Estimated by a model fitted to DFT

## rock-salt terbium monotelluride (100)/cubic niobium monoxide (100)
ML-estimated r²SCAN+rVV10 results
separation work: 2.2 J/m2

## Pm-3m TiTc(100) on C2/m HgCdO2(11-1)
ML-estimated r²SCAN+rVV10 results
remark: this method failed a lab check: work of separation
separation work: 4.6 J/m2

## I4/mmm TiAl3(101) on Pm-3m FeRh(111)
ML-estimated r²SCAN+rVV10 results
separation work: 4.2 J/m2

## orthorhombic BaPd(111)/hexagonal tantalum diboride (0001)
ML-estimated r²SCAN+rVV10 results
separation work: 2.4 J/m2

## L12 NbIr₃(100)/hexagonal lanthanum fluoride selenide (10-10)
ML-estimated r²SCAN+rVV10 results
remark: this method failed a lab check: work of separation
separation work: 0.9 J/m2

## silica(110) (I-42d)/cubic cesium fluoride (110)
ML-estimated r²SCAN+rVV10 results
separation work: 0.6 J/m2

## Fm-3m YP(100) on Im-3m W(100)
ML-estimated r²SCAN+rVV10 results
separation work: 2.8 J/m2

## orthorhombic aluminum tetraoxycarbide (010)/cubic cesium lead bromide (100)
ML-estimated r²SCAN+rVV10 results
separation work: 0.7 J/m2

## cubic LaMg(110)/orthorhombic potassium peroxide (110)
ML-estimated r²SCAN+rVV10 results
remark: this method failed a lab check: work of separation
separation work: 0.8 J/m2

## AlB2-type yttrium disilicide (10-11)/orthorhombic YGe(111)
ML-estimated r²SCAN+rVV10 results
separation work: 1.6 J/m2

## B2 TiTc(110)/orthorhombic ZrPtGe(001)
ML-estimated r²SCAN+rVV10 results
separation work: 4.1 J/m2

## tetragonal Ir₃Si(001)/orthorhombic Nb₅B₆(010)
ML-estimated r²SCAN+rVV10 results
separation work: 5.7 J/m2

## I-43d Y2C3(100) on Fm-3m Fe3Al(100)
ML-estimated r²SCAN+rVV10 results
separation work: 3.2 J/m2

## fcc platinum(100)/rhombohedral nickel carbide (11-23)
ML-estimated r²SCAN+rVV10 results
separation work: 4.3 J/m2

## cubic lanthanum tristannide (100)/orthorhombic palladium monogermanide (101)
ML-estimated r²SCAN+rVV10 results
separation work: 2 J/m2

## hexagonal Nb₅N₆(0001)/hexagonal aluminum diboride (0001)
ML-estimated r²SCAN+rVV10 results
separation work: 3.2 J/m2

## fcc gold(110)/ferroelectric orthorhombic hafnium oxide (110)
ML-estimated r²SCAN+rVV10 results
remark: this method failed a lab check: work of separation
separation work: 1.2 J/m2

## monoclinic Pt₅Se₄(001)/fcc rhodium(100)
ML-estimated r²SCAN+rVV10 results
separation work: 2.7 J/m2

## Al₃Sc(111)–calcium tungstate (001) (scheelite structure) interface
ML-estimated r²SCAN+rVV10 results
remark: this method failed a lab check: a work of adhesion's change between two substrates
ideal work of separation (W_sep): 0.7 J/m2

## tetragonal zinc tin phosphide (100)/tetragonal Ba₂OTe(001)
ML-estimated r²SCAN+rVV10 results
separation work: 0.3 J/m2

## cubic calcium(100)/cubic sodium sulfide (111)
ML-estimated r²SCAN+rVV10 results
remark: this method failed a lab check: work of separation
separation work: 0.4 J/m2

## tetragonal trinickel phosphide (110)/rhombohedral SrNiF₆(11-20)
ML-estimated r²SCAN+rVV10 results
remark: this method failed a lab check: work of separation
separation work: 1.6 J/m2

## WC-type molybdenum phosphide (10-11)/bcc sodium(110)
ML-estimated r²SCAN+rVV10 results
separation work: 1.4 J/m2

## hexagonal Zr₅Ge₃(10-10)/bcc lithium(110)
ML-estimated r²SCAN+rVV10 results
separation work: 1.9 J/m2